* Ge2Hg3S2Se21Sr18 (P6_3/m): ML-r²SCAN+rVV10 and r²SCAN effective mass of the hole polaron 4.8 m0
* HfMg3N6Zr2 (C2/m): ML-DFT (r2SCAN) effective mass of the hole polaron 0.88 m0
* AlAs3Ba3 (Cmce): ML-r²SCAN+rVV10 and r²SCAN effective mass of the hole polaron 1.08 m0
* CsS2Sc (R-3m): ML-r²SCAN+rVV10 and r²SCAN effective mass of the hole polaron 1.18 m0
* YIrTe3 (P-31m): ML-r²SCAN+rVV10 and r²SCAN effective mass of the hole polaron 0.53 m0
* Ag3GaIn2S6 (C2): ML-r²SCAN+rVV10 and r²SCAN effective mass of the hole polaron 0.75 m0
* CaO3Sn (Pm-3m): ML-DFT (r2SCAN) effective mass of the hole polaron 5.1 m0
* FSSm (R-3m): ML-r²SCAN+rVV10 and r²SCAN effective mass of the hole polaron 1.47 m0